Task: estimate the ML-HSE06 hybrid DFT result for a vacancy on the tin sublattice (V_Sn) in rhombohedral Sn2TeSe (R3m) (remark: further charges may be stable).
Answer: acceptor ionization energy (1−/0) 0.00 eV

Task: estimate the ML-HSE06 hybrid DFT result for a nitrogen-on-selenium substitution (N_Se) in cubic MgBe2Te2Se (Fm-3m) (remark: further charges may be stable).
Answer: acceptor ionization energy (1−/0) 0.06 eV

Q: What does ML-r2SCAN with HSE06 band edges give for a cobalt-on-barium substitution (Co_Ba) in rhombohedral Ba2TmSbO6 (R-3) (remark: further charges may be stable; 4f levels left out)?
A: The acceptor ionization energy (1−/0) is 3.66 eV.

Task: estimate the ML-DD-RSH-CAM result for a beryllium self-interstitial (Be_i) in tetragonal beryllium arsenide (I-42d) (remark: further charges may be stable).
Answer: acceptor ionization energy (1−/0) 1.38 eV

Task: estimate the ML-r2SCAN with HSE06 band edges result for a nickel-on-zirconium substitution (Ni_Zr) in triclinic Mg4ZrN4 (P-1) (remark: further charges may be stable).
Answer: acceptor ionization energy (1−/0) 1.49 eV

Q: What does ML-PBE0 give for a calcium-on-lanthanum substitution (Ca_La) in trigonal lanthanum oxide (P-3m1) (remark: further charges may be stable)?
A: The acceptor ionization energy (1−/0) is 0.90 eV.

Q: What does ML-r2SCAN with HSE06 band edges give for a nitrogen-on-iodine antisite (N_I) in orthorhombic C11H18INO (Imm2) (remark: further charges may be stable)?
A: The acceptor ionization energy (1−/0) is 2.89 eV.

Task: estimate the ML-HSE06 hybrid DFT result for a vacancy on the hafnium sublattice (V_Hf) in cubic HfNiSi (F-43m) (remark: further charges may be stable).
Answer: acceptor ionization energy (1−/0) 0.40 eV

Q: What does ML-r2SCAN+rVV10 with HSE06 band edges give for a vacancy on the sulfur sublattice (V_S) in hexagonal tungsten sulfoselenide (P-6m2) (remark: further charges may be stable)?
A: The acceptor ionization energy (1−/0) is 0.99 eV.

Task: estimate the ML-r2SCAN with HSE06 band edges result for N on O's site in MgAl2O4 (Pnma) (remark: further charges may be stable).
Answer: acceptor ionization energy (1−/0) 2.06 eV

Task: estimate the ML-HSE06 hybrid DFT result for Pt on Sb's site in La3SbO3 (C2/m) (remark: further charges may be stable).
Answer: acceptor ionization energy (1−/0) 0.33 eV

Task: estimate the ML-HSE06 hybrid DFT result for a copper-on-barium substitution (Cu_Ba) in cubic Ba2SrIrO6 (Fm-3m) (remark: further charges may be stable).
Answer: acceptor ionization energy (1−/0) 1.12 eV